compound & space group & method & effective mass of holes [m0] \\
\hline
Ca2MnInS5 & Cmc21 & ML-r2SCAN & 2.5 \\